Estimated by a model fitted to DFT

Calculations on substitutional Te on the O site directly beside B occupying one Zr site in Hf0.5Zr0.5O2 in hafnia's polar orthorhombic form, with Hf and Zr in alternate (001) planes with ML-estimated HSE06 yield a binding energy (attraction positive) for B_Zr(-1) + Te_O(0) → B_Zr–Te_O(-1) of 2.1 eV.

Calculations on a nearest-neighbor pair of Ti substituting for Hf and Na replacing a Hf atom in HfO2 [Pca21] with ML-estimated HSE06 yield a binding energy (positive if they attract) (Na_Hf(0) + Ti_Hf(0) → Na_Hf–Ti_Hf(0)) of 0.52 eV.

With surrogate HSE06, we obtain for Ga on Ge's site next to interstitial O in germanium an energy lowering upon pairing, Ga_Ge(-1) + O_i(0) → Ga_Ge–O_i(-1) of 0.12 eV.

With estimated HSE06, we obtain for a complex of substitutional As on the Si sublattice and Cd substituting for Si in 4H-SiC a binding energy (positive if they attract) (As_Si(+1) + Cd_Si(-1) → As_Si–Cd_Si(0)) of 0.54 eV.

With ML-estimated HSE06, we obtain for Mo on In's site next to Te on O's site in bixbyite In2O3 [Ia-3] a binding energy associated with Mo_In(+3) + Te_O(+2) → Mo_In–Te_O(+5) of -1.37 eV.

Calculations on the Li_i-Ni_i complex in wurtzite AlN [P63mc] with ML-HSE06 yield a binding energy of the +3 complex of -0.98 eV.

With ML-HSE06, we obtain for the K_i-Li_i pair in α-GaN a binding energy (positive if they attract) (Fermi level at the conduction band's bottom) of -0.28 eV.

With ML-predicted HSE06, we obtain for the Cd_Si-O_i complex in alpha-quartz SiO2 a binding energy (attraction positive) for Cd_Si(+1) + O_i(+1) → Cd_Si–O_i(+2) of 1.74 eV.

With estimated HSE06, we obtain for Ag on Ga's site next to Zr on In's site in crystalline InGaZnO4, with Ga and Zn ordered in rows a binding energy of the +1 complex of 0.21 eV.

Calculations on the first-neighbour pair formed by C at a site normally held by Sc and Re substituting for Sc in bixbyite Sc2O3 with ML-predicted HSE06 yield a stabilization energy of the pair in C_Sc(-3) + Re_Sc(-2) → C_Sc–Re_Sc(-5) of 1.33 eV.

Calculations on one P atom in place of a host Al atom adjacent to the C_Al substitutional defect in alpha-Al2O3 [R-3c] with ML-predicted HSE06 yield a pair binding energy at total charge +1 of 2.79 eV.

With estimated HSE06, we obtain for a nearest-neighbor pair of a Co atom at an interstitial site and a B atom occupying a Si site in zircon-type HfSiO4 a pair binding energy for a Fermi level at the valence band's top of 0.7 eV.

With surrogate HSE06, we obtain for a nearest-neighbor pair of a Mn_i interstitial and Be on the Ti site in anatase TiO2 a binding energy for E_F pinned at mid-gap of 2.22 eV.

With ML-HSE06, we obtain for Si at an In site beside substitutional Sc on the In sublattice in zinc-blende InP [F-43m] a binding energy (positive if they attract) (Sc_In(0) + Si_In(+1) → Sc_In–Si_In(+1)) of -0.01 eV.

With ML-estimated HSE06, we obtain for Nb replacing a Cd atom paired with Sn at a Cd site in zinc-blende CdTe a binding energy (positive if they attract) (Nb_Cd(+1) + Sn_Cd(+2) → Nb_Cd–Sn_Cd(+3)) of -0.39 eV.

Calculations on Hf on Sr's site next to Lu on Sr's site in tetragonal SrTiO3 with surrogate HSE06 yield a reaction energy gain for Hf_Sr(0) + Lu_Sr(+1) → Hf_Sr–Lu_Sr(+1) of -0.08 eV.

Calculations on a nearest-neighbor pair of an extra, interstitial Be atom and Sc in place of one Zr atom in monoclinic ZrO2 with ML-HSE06 yield a complex binding energy, Sc_Zr(-1) + Be_i(+2) → Sc_Zr–Be_i(+1) of 0.77 eV.

Calculations on the 1NN complex of a single S atom replacing N with Al substituting for B in BN [F-43m] with surrogate HSE06 yield a binding energy (positive if they attract) (Al_B(0) + S_N(+1) → Al_B–S_N(+1)) of -0.63 eV.

With ML-predicted HSE06, we obtain for a vanadium interstitial defect neighboring a vanadium interstitial defect in diamond cubic elemental silicon [#227] a binding energy Eb (vanadium_i^{+} + vanadium_i^{+} → (vanadium_i–vanadium_i)^{2+}, > 0 is attractive) of 0.7 eV.

Calculations on substitutional C on the Ga site as a nearest neighbour of the Ga_i defect in zinc-blende GaAs with surrogate HSE06 yield a Fermi-level-dependent binding energy at mid-gap of 1.27 eV.

With ML-estimated HSE06, we obtain for the Ba_In-Be_Ga pair in CuAu-I ordered InGaAs2 (an ordered alloy) a binding energy (positive if they attract) (between neutral defects) of 0.65 eV.

With surrogate HSE06, we obtain for Ga substituting for O with Ba substituting for Zn as its nearest neighbour in wurtzite ZnO [P63mc] a complex binding energy, Ba_Zn(0) + Ga_O(+3) → Ba_Zn–Ga_O(+3) of 0.86 eV.

Calculations on interstitial Li paired with interstitial N at nearest-neighbour distance in rutile GeO2 with estimated HSE06 yield a binding energy (positive if they attract) (Li_i(+1) + N_i(0) → Li_i–N_i(+1)) of 0.51 eV.

With estimated HSE06, we obtain for the Ga_Si-In_Si complex in β-Si3N4 a pair binding energy (Ga_Si(-1) + In_Si(-1) → Ga_Si–In_Si(-2)) of -0.73 eV.

Calculations on Ge occupying one Zr site and substitutional C on the O site on neighbouring sites in zircon-type ZrSiO4 with estimated HSE06 yield a binding energy for C_O(-2) + Ge_Zr(-2) → C_O–Ge_Zr(-4) of -0.98 eV.

With ML-predicted HSE06, we obtain for the first-neighbour pair formed by an extra N atom between lattice sites and the F interstitial in zinc-blende SiGe [F-43m] (an ordered alloy) a binding energy (attraction positive) for F_i(+1) + N_i(-1) → F_i–N_i(0) of 1.37 eV.

Calculations on the Y_Si-Zn_Si complex in sinoite (Si2N2O) with surrogate HSE06 yield a binding energy of the pair in charge state 0 of 1.05 eV.